Estimates for ideal, clean interfaces

compound  functional  remark  work of separation [J/m^2]
film of cobalt aluminide (110) on molybdenum monocarbide (10−10) (tungsten carbide structure)  estimated r2SCAN+rVV10  this method has passed no lab check, and failed one on pairs that react  4.42